Formula, Symmetry, Method, g(E_F) [per eV per atom]
Ga5Ir6Co, "Immm, orthorhombic", ML-r²SCAN, 0.19
Cu2Pd9Hf, "P4/mmm, tetragonal", ML-r²SCAN, 0.8
Cr6Ti2ScSi3, "Pbcm, orthorhombic", ML-r²SCAN, 0.53
IrAu8Sc3, "R3m, rhombohedral", ML-r²SCAN, 0.52